Surrogate-model predictions

compound, space group, system, functional, remark, result
theta-aluminum(III) oxide, -, Re dopant on an Al site complexed with Al on the O site (Re_Al–Al_O), estimated HSE06, shallow levels aren't counted, (2+/+) thermodynamic transition level below the conduction band edge 3.42 eV
2H-tungsten(IV) selenide, #194, Ti dopant on a W site complexed with a K dopant on a W site (Ti_W–K_W), ML-estimated HSE06, shallow levels aren't counted, (0/-) thermodynamic transition level below the conduction band edge 1.07 eV
diamond cubic elemental silicon, #227, Pd at a substitutional site complexed with N at a substitutional site (Pd_Si–N_Si), ML-estimated HSE06, shallow levels aren't counted, (+/0) thermodynamic transition level below the conduction band edge 0.72 eV
3C-carborundum, #216, O dopant on a C site complexed with an As dopant on a C site (O_C–As_C), ML-estimated HSE06, shallow levels aren't counted, (3+/+) thermodynamic transition level below the conduction band edge 1.06 eV